Cs5Li5Cr2Se3O20 (P31c) by ML-r²SCAN → K/G 1.98
NbOF3 (P4_2/mnm) by ML-r²SCAN+rVV10 shifted to the HSE06 gap → ideal solar cell efficiency for a 0.5 μm thick absorber with direct absorption only 0.0 %
ordered Sb2Se2.625S0.375 (P-1), neutral Se monovacancy, Se-rich by ML-r²SCAN+rVV10 → energy of formation with atoms fixed at their unrelaxed positions 2.17 eV
Zr2RuB6 (Pbam) by ML-r²SCAN → imaginary permittivity ε″ at 633 nm 18.7
Al2VO5 (P2_12_12_1) by ML-r²SCAN+U → C44 128.0 GPa
VHP2O7 (P21) by ML-r²SCAN+U → electron density-of-states effective mass 7.4 m_e
La3P2Sb (P-3m1) by ML-r²SCAN+rVV10 → ε2^inter(5 eV) 8.24
BaMoO4 (I4_1/a) by ML-r²SCAN → vibrational Helmholtz energy A_vib at 200 K 46.4 meV atom⁻¹
W5NiIr6 (Immm) by ML-r²SCAN → R at λ = 650 nm 62.2 %
CaAgSb (P6_3mc) by ML-r²SCAN+rVV10 → C11 122 GPa
MgBeO2 (Pna2_1) by ML-r²SCAN → absolute hydrostatic piezoelectric constant dh 1.48 pC/N
CsNa2CuTeS3 (P2_1/m) by ML-r²SCAN+rVV10 shifted to the HSE06 gap → predicted absorption onset relative to the band gap 0.201 eV